Every entry in this file is a machine-learned estimate of what the listed functional would return, not a calculated or measured result. Some random noise has been added.

With the ML-predicted r2SCAN functional, the segregation energy (dopant energy at the best interface site minus that inside the semiconductor) for Zn substituting for Si sitting between the PdH film and the Si(111) surface (remark: an idealized interface) works out to -2.2 eV.
ML-predicted r2SCAN | the Ru2Si/SiGe(110) interface with substitutional Se on the Si site (remark: an idealized interface) | segregation energy per dopant atom | -2.4 eV
Note that the ML-predicted r2SCAN segregation energy for the Li interstitial at the Si(110) face beneath a layer of Na (remark: an idealized interface) is -0.43 eV.
ML-predicted r2SCAN predicts the minimum segregation energy (interface minus semiconductor interior, at the most favourable site) for the W/Ge(110) interface with a substitutional Sb atom (remark: an idealized interface) to be -1.2 eV.
Property: dopant segregation energy (positive if the dopant prefers the semiconductor interior to every interface site); system: a single Zn atom replacing Ge at the boundary between Ge(001) and a film of YSi (CrB type) (remark: an idealized interface); ML-predicted r2SCAN value: -1.0 eV.
System: one Sn atom in place of a host Si atom at the junction of amorphous Sc0.6La0.4O1.5 and Si(001) (remark: an idealized interface; a learned potential made the glass); functional: ML-predicted r2SCAN; segregation energy (dopant energy at the best interface site minus that inside the semiconductor): -0.2 eV.
Within the ML-predicted r2SCAN approximation, the segregation energy per atom (most stable interface position minus a position inside the semiconductor) for a single C interstitial at an interface site in the YGe (CrB type)/Si(111) stack (remark: an idealized interface) takes the value -2.54 eV.
Using ML-predicted r2SCAN, we find that the segregation energy (energy change on moving the dopant from inside the semiconductor to its most stable interface site) for a single Be atom replacing Si where VSi2 meets Si(110) (remark: an idealized interface) is -1.65 eV.
The predicted segregation energy (energy change on moving the dopant from inside the semiconductor to its most stable interface site) for Zn at an interstitial site where IrGe meets Si(111) (remark: an idealized interface), using ML-predicted r2SCAN, is -2.4 eV.
If you need the interface segregation energy (lowest-energy interface site minus semiconductor bulk site) for Bi occupying one Si site at the Si(001) face beneath a layer of Ca5Ge3 (remark: an idealized interface), ML-predicted r2SCAN gives -1.5 eV.
Modelling Ga substituting for Ge placed at the Zr2Si-on-Ge(111) interface (remark: an idealized interface) with ML-predicted r2SCAN, one finds that the bulk-to-interface segregation energy is -0.5 eV.
